# Machine-learning estimates for real and hypothetical materials

ML-r2SCAN run on O in the Ag matrix (T = 600 K) finished: free energy of segregation to grain boundaries = -0.36 eV
ML-r2SCAN run on Rh in the Pt matrix (T = 600 K) finished: free energy of segregation to grain boundaries = 0.07 eV
ML-r2SCAN run on Nb-doped hcp-Co at 800 K finished: free energy of segregation to grain boundaries = -0.48 eV
ML-r2SCAN run on Tl in the Pd matrix (T = 650 K) finished: free energy of segregation to grain boundaries = -0.27 eV
ML-r2SCAN run on Zr in Ag at 900 K finished: free energy of segregation to grain boundaries = -0.12 eV
ML-r2SCAN run on Fe in the Ir matrix (T = 700 K) finished: free energy of segregation to grain boundaries = -0.15 eV
ML-r2SCAN run on Ge in the Ni matrix (T = 650 K) finished: free energy of segregation to grain boundaries = -0.37 eV
ML-r2SCAN run on Cl in the Ag matrix (T = 700 K) finished: free energy of segregation to grain boundaries = -0.48 eV
ML-r2SCAN run on Rh in the Ni matrix (T = 900 K) finished: free energy of segregation to grain boundaries = -0.24 eV
ML-r2SCAN run on Ru in the Pd matrix (T = 600 K) finished: free energy of segregation to grain boundaries = -0.16 eV
ML-r2SCAN run on Mg in the Ti matrix (T = 550 K) finished: free energy of segregation to grain boundaries = -0.17 eV
ML-r2SCAN run on Na in the Ta matrix (T = 600 K) finished: free energy of segregation to grain boundaries = -1.02 eV
ML-r2SCAN run on P in the Cu matrix (T = 700 K) finished: free energy of segregation to grain boundaries = -0.85 eV
ML-r2SCAN run on Tl in Al at 550 K finished: free energy of segregation to grain boundaries = -0.76 eV
ML-r2SCAN run on Sc-doped hcp-Co at 550 K finished: free energy of segregation to grain boundaries = -0.72 eV
ML-r2SCAN run on Zr in Ir at 700 K finished: free energy of segregation to grain boundaries = -0.75 eV
ML-r2SCAN run on Cl in the Al matrix (T = 600 K) finished: free energy of segregation to grain boundaries = -1.41 eV
ML-r2SCAN run on Hg in Rh at 450 K finished: free energy of segregation to grain boundaries = -0.74 eV
ML-r2SCAN run on Os in the W matrix (T = 550 K) finished: free energy of segregation to grain boundaries = -1.24 eV
ML-r2SCAN run on H in the Cu matrix (T = 500 K) finished: free energy of segregation to grain boundaries = -0.22 eV
ML-r2SCAN run on Br in the Ta matrix (T = 800 K) finished: free energy of segregation to grain boundaries = -1.53 eV
ML-r2SCAN run on F in the Pd matrix (T = 450 K) finished: free energy of segregation to grain boundaries = -0.74 eV
ML-r2SCAN run on V in the Pt matrix (T = 450 K) finished: free energy of segregation to grain boundaries = -0.01 eV
ML-r2SCAN run on As in the Pt matrix (T = 600 K) finished: free energy of segregation to grain boundaries = -0.71 eV
ML-r2SCAN run on Re in Ni at 650 K finished: free energy of segregation to grain boundaries = -0.16 eV
ML-r2SCAN run on Sb in the Ir matrix (T = 650 K) finished: free energy of segregation to grain boundaries = -1.04 eV
ML-r2SCAN run on Pd in the Ta matrix (T = 500 K) finished: free energy of segregation to grain boundaries = -0.55 eV
ML-r2SCAN run on Y in the W matrix (T = 850 K) finished: free energy of segregation to grain boundaries = -1.85 eV
ML-r2SCAN run on B in the Au matrix (T = 400 K) finished: free energy of segregation to grain boundaries = -0.29 eV
ML-r2SCAN run on Zn in the Ni matrix (T = 500 K) finished: free energy of segregation to grain boundaries = -0.18 eV
ML-r2SCAN run on Hg in Ni at 700 K finished: free energy of segregation to grain boundaries = -0.79 eV
ML-r2SCAN run on Tc in the Ag matrix (T = 800 K) finished: free energy of segregation to grain boundaries = -0.03 eV